A fitted model's guesses for known or invented materials (not calculations)

With ML-r²SCAN, we obtain for K3(B12H12)I (#2) (remark: without LO-TO splitting) a highest Γ-point phonon frequency of 2766 1/cm.
Calculations on a neutral La vacancy defect (Vac_La) in La2Ru3Sn5 (#62) (La-rich) with ML-r²SCAN yield a ΔEf of 3.56 eV.